formula, space group, theory, remark, predicted VBM–CBM gap [eV]
TmPdP, Pa3̄, ML-r²SCAN, 4f levels left out, 0.00
Y₅Hf₁₀Sc₅Bi₁₂, Amm2, ML-r²SCAN, -, 0.00
Ti₄Zn₃In₂, C2/m, ML-r²SCAN, -, 0.00
Ni₆GaTe₂, I4mm, ML-r²SCAN, -, 0.00
Ca₄Ni₃V(P₂O₇)₄, P1, ML-r2SCAN+U, -, 1.67
Mg₂Al₅Zn₈Ga₁₄, P3̄m1, ML-r²SCAN, -, 0.00
Ge₃In₄Se₈, P1, ML-r²SCAN, -, 0.84
Cs4YNp3S8, R-3m, ML-r2SCAN+rVV10, -, 0.46
Li₂HgSnSe₄, Pc, ML-r2SCAN+rVV10, -, 1.58
Ca₂Y₂Zn₂₂Co₃, C2/m, ML-r²SCAN, -, 0.00
Ba7Li2Mg2Mn21Te31, C2, ML-r²SCAN, -, 1.12
Co₂GaSnGe, P3m1, ML-r²SCAN, -, 0.00
Mg₁₃Ca₃, Amm2, ML-r²SCAN, -, 0.00
BiLaTe3, R3m, ML-r2SCAN+D4, -, 1.28
MgTi8Y2Pb3SnN4, Pm, ML-r²SCAN, -, 0.00
GaPdTe, Imm2, ML-r²SCAN, -, 0.00
Hg2MgS3, Cmc21, ML-r²SCAN, -, 1.14
BiV₂SbO₈, I4̄2m, ML-r²SCAN, -, 2.37
TiCu₂Rh₂Au₂, P6̄2m, ML-GGA-PBEsol, -, 0.00
C24H30N8O6S2, P-1, ML-r2SCAN+rVV10, -, 2.49
ScZrMo₂C₃, Cm, ML-r²SCAN, -, 0.00
Zr₂Ti₆In₃GaCu₂Ag₂, P4mm, ML-r²SCAN, -, 0.00
NaSr₄Co₃Ge₆, C2/m, ML-r²SCAN, -, 0.00
Ca₃SrBr₄F₄, P4mm, ML-r²SCAN, -, 5.50